Within ML-r2SCAN+rVV10, non-crystalline As9Ge36Se49Te6 (remark: a learned potential made the glass) is found to have a Young's modulus E of 23 GPa. non-crystalline Si0.72Ti0.28O2 was studied in ML-r2SCAN+rVV10 (remark: a learned potential made the glass), where its Young's modulus E equals 63 GPa. amorphous Ga49Si31Al20 oxide was studied in ML-r2SCAN+rVV10 (remark: a learned potential made the glass), where its Young's modulus E equals 93 GPa. Within ML-r2SCAN, a-Cr15Pt3W82 (remark: a learned potential made the glass; the modulus is about 15% above a fully relaxed glass's) is found to have a Young's modulus E of 213 GPa. 25.8Al$_2$O$_3$–47.8WO$_3$–26.4HfO$_2$ glass (mol%) was studied in ML-r2SCAN+rVV10 (remark: a learned potential made the glass), where its Young's modulus E equals 73 GPa. amorphous C76H19Si5 at 2.151 g/cm³ was studied in ML-r2SCAN+rVV10 (remark: a learned potential made the glass), where its Young's modulus E equals 204 GPa. Within ML-r2SCAN, amorphous Ni71B17Hf12 (remark: a learned potential made the glass; the modulus is about 15% above a fully relaxed glass's) is found to have a Young's modulus E of 134 GPa. Within ML-r2SCAN+rVV10, non-crystalline Ga9Sb47Te44 (remark: a learned potential made the glass) is found to have a Young's modulus E of 25 GPa. Within ML-r2SCAN+rVV10, non-crystalline Sc0.66Ge0.23B0.11O1.615 (remark: a learned potential made the glass) is found to have a Young's modulus E of 113 GPa. non-crystalline Al0.9La0.1OxNy (N/(N+O) = 0.57) was studied in ML-r2SCAN+rVV10 (remark: a learned potential made the glass), where its Young's modulus E equals 179 GPa. Within ML-r2SCAN, a-P35Ta65 (remark: a learned potential made the glass; the modulus is about 15% above a fully relaxed glass's) is found to have a Young's modulus E of 200 GPa. Within ML-r2SCAN+rVV10, non-crystalline Ag23Sb38Se27W12 (remark: a learned potential made the glass) is found to have a Young's modulus E of 40 GPa. amorphous Fe81Zr9B10 was studied in ML-r2SCAN (remark: a learned potential made the glass; the modulus is about 15% above a fully relaxed glass's), where its Young's modulus E equals 138 GPa. Within ML-r2SCAN+rVV10, non-crystalline Bi0.79Si0.21O1.605 (remark: a learned potential made the glass) is found to have a Young's modulus E of 48 GPa. Within ML-r2SCAN+rVV10, non-crystalline La0.66Si0.34O1.67 (remark: a learned potential made the glass) is found to have a Young's modulus E of 78 GPa. Within ML-r2SCAN, non-crystalline N32Si42Zr26 (remark: a learned potential made the glass; the modulus is about 15% above a fully relaxed glass's) is found to have a Young's modulus E of 139 GPa. Within ML-r2SCAN+rVV10, non-crystalline Si0.66Ca0.19Zr0.15OxNy (N/(N+O) = 0.44) (remark: a learned potential made the glass) is found to have a Young's modulus E of 123 GPa. a-Co77Ta23 was studied in ML-r2SCAN (remark: a learned potential made the glass; the modulus is about 15% above a fully relaxed glass's), where its Young's modulus E equals 171 GPa. Within ML-r2SCAN+rVV10, non-crystalline B0.67La0.33O1.5 (remark: a learned potential made the glass) is found to have a Young's modulus E of 66 GPa. Within ML-r2SCAN, a-B16Co75Ti9 (remark: a learned potential made the glass; the modulus is about 15% above a fully relaxed glass's) is found to have a Young's modulus E of 170 GPa. amorphous Ti43Nb42B15 oxide was studied in ML-r2SCAN+rVV10 (remark: a learned potential made the glass), where its Young's modulus E equals 85 GPa. Within ML-r2SCAN+rVV10, non-crystalline Ge14Se42Te44 (remark: a learned potential made the glass) is found to have a Young's modulus E of 16 GPa. non-crystalline Si0.5Ta0.41Pb0.09O2.115 was studied in ML-r2SCAN+rVV10 (remark: a learned potential made the glass), where its Young's modulus E equals 66 GPa. non-crystalline Zr0.97Hf0.03O2 was studied in ML-r2SCAN+rVV10 (remark: a learned potential made the glass), where its Young's modulus E equals 141 GPa. non-crystalline Ta0.58Hf0.25Nb0.17O2.375 was studied in ML-r2SCAN+rVV10 (remark: a learned potential made the glass), where its Young's modulus E equals 96 GPa. Within ML-r2SCAN, a-W0.7Nb0.2Sc0.1 (remark: a learned potential made the glass; the modulus is about 15% above a fully relaxed glass's) is found to have a Young's modulus E of 162 GPa. Within ML-r2SCAN+rVV10, amorphous N52Zr20Y19Ti9 oxide (remark: a learned potential made the glass) is found to have a Young's modulus E of 69 GPa. Within ML-r2SCAN+rVV10, non-crystalline C41Ge6Si12Te41 (remark: a learned potential made the glass) is found to have a Young's modulus E of 39 GPa. non-crystalline Ag31Sb13Se48Te8 was studied in ML-r2SCAN+rVV10 (remark: a learned potential made the glass), where its Young's modulus E equals 30 GPa. Within ML-r2SCAN, amorphous Fe85Hf7W8 (remark: a learned potential made the glass; the modulus is about 15% above a fully relaxed glass's) is found to have a Young's modulus E of 146 GPa. amorphous Hf46Fe34Zr20 oxide was studied in ML-r2SCAN+rVV10 (remark: a learned potential made the glass), where its Young's modulus E equals 129 GPa. Within ML-r2SCAN, a-Fe61Hf10Ni29 (remark: a learned potential made the glass; the modulus is about 15% above a fully relaxed glass's) is found to have a Young's modulus E of 137 GPa.